These calculated values have been blurred a little, so none is exact.

The approximate r2SCAN meta-GGA E_seg (relative to bulk In0.5Ga0.5P) for the copper interstitial at the interface between In0.5Al0.5P and the In0.5Ga0.5P(001) substrate (1.55×10¹⁴ atoms/cm²) is -0.09 eV.
Result for Pt diffusing interstitially in CaF2 (Fm-3m, fluorite-type, charge state 0), approximate r2SCAN meta-GGA level, barrier to long-range migration in three dimensions: 0.9 eV.
Q: What is the approximate HSE06 hybrid DFT transition level ε(+/0) measured from the VBM for the (C(i)–As(Si)) defect complex in 4H-SiC (P6_3mc)? A: 1.84 eV.
We consider 1L ZrS2 supported on Mg(0001) (remark: this method failed a lab check: a barrier's change between two contacts, against spectra), for which the approximate r²SCAN+rVV10 with HSE06 band edges Φ_Bn is 0.24 eV.
With exchange and correlation described by approximate r2SCAN meta-GGA, the metastable transition level ε(+/0) measured from the VBM for the (Sn(Ga)–O(As)) defect complex in GaAs is about 0.34 eV.
